ML estimates for materials that may not exist (not first-principles results).

an ML model of a dielectric-dependent hybrid + SOC gives KxAg1−xTaO3 (x = 0.5)/BaxSr1−xTiO3 (x = 0.5), coherently strained to (001)-oriented AgTaO3 (remark: this method failed a lab check) a valence band step from the second layer to the first layer of -0.10 eV.
ML-DFT-r2SCAN predicts that Sc5Rh2Ga5 (Immm) has an enthalpy of formation of -0.77 eV per atom.
ML-DFT-PBEsol predicts that the (110) surface of In3N (Pm-3m) has a work function Φ of 3.97 eV.
ML-r2SCAN+rVV10 with HSE06 band edges predicts that Zn vacancy in Zn3MnS4 (P-43m) (remark: further charges may be stable) has a (0/-1) CTL above the VBM of 0.81 eV.
ML-r2SCAN+rVV10 gives Mg (10-10)/single-layer GeS a Wad (unrelaxed) of 0.78 J/m2.
ML-r2SCAN+rVV10 predicts that WO3 (001) (P4/nmm) on top of LaFeO3 (100) (Pnma) (remark: this method failed a lab check) has a W_sep of 1.27 J/m2.
ML-r2SCAN+rVV10 predicts that amorphous Ba–Pb–Zr–O (22.4 at.% Ba, 14.6 at.% Pb, 8.7 at.% Zr and 54.3 at.% O) (remark: a learned potential made the glass) has a Young modulus of 39.2 GPa.
ML-DFT-HSE06 gives amorphous As29Se61S10 (remark: a learned potential made the glass) a predicted Eg excluding tail states of 2.21 eV.
ML-DFT-r2SCAN predicts that the (31-2) face of Sc8CuGa2 (C2/m) has a work function Φ of 3.58 eV.
ML-r2SCAN+rVV10 with HSE06 band edges gives monolayer MoTe2 on Bi(0001) (remark: this method failed a lab check) an n-type SBH of 0.30 eV.
ML-DFT-r2SCAN predicts that Ge (001) contacted by ScH2 has an interface energy of 0.58 J/m2.
ML-GW (G0W0@r2SCAN) gives AsPdClF10 (Pnma) a predicted band gap of 5.21 eV.
ML-DFT-r2SCAN gives Bi4SiTe3 (Cmmm) a predicted band gap of 0.00 eV.
ML-DFT-r2SCAN predicts that InAlAs2 (110) contacted by ScZn has an interface energy of -0.53 J/m2.
ML-DFT-r2SCAN gives a neutral carbon monovacancy in Zr4Pd2C (Fd-3m) (in the carbon-rich limit) a defect formation enthalpy ΔHf of 2.39 eV.
ML-DFT-HSE06 gives Ra2Mg2Bi2Se (I4/mmm) a predicted band gap of 0.77 eV.
an ML model of a learned potential predicts that amorphous Si–Sc–O (19.5 at.% Si, 16.6 at.% Sc and 63.9 at.% O) has a mass density (ρ) of 2.87 g/cm³.
ML-r2SCAN with hybrid band edges gives a film of a-Sc0.8Y0.2O1.5 on GaN (remark: a learned potential made the glass; this method failed a lab check) a conduction-band offset ΔEc (insulator relative to the semiconductor) of 1.63 eV.
ML-HSE06 + SOC gives Hg0.3125Zn0.6875Se/In0.5625Ga0.4375P on GaAs(001) (remark: this method failed a lab check) a valence band step from the second layer to the first layer of 0.01 eV.
ML-DD-r2SCANH with spin-orbit coupling gives Ga2TeS2 (Cc) a predicted band gap of 2.75 eV.
ML-r2SCAN+rVV10 with HSE06 band edges predicts that CuAlS2 (110) (I-42d) covered by CdSnAs2 (110) (I-42d) has a valence band step from the substrate to the film of 0.85 eV.
ML-DFT-PBEsol gives the (111) surface of Fe3Pd12Pt (P4/mmm) a surface formation energy of 1.97 J/m2.
ML-r2SCAN on a learned potential's paths predicts that phosphorus diffusion via vacancies in LaRuP2 (P21/m) (path: the easiest) has a migration energy barrier of 1.47 eV.
ML-r2SCAN with HSE06's shift predicts that amorphous Si–Nb–O (30.3 at.% Si, 2.6 at.% Nb and 67.1 at.% O) (remark: a learned potential made the glass; this method failed a lab check) has a predicted Eg (Tauc) of 5.40 eV.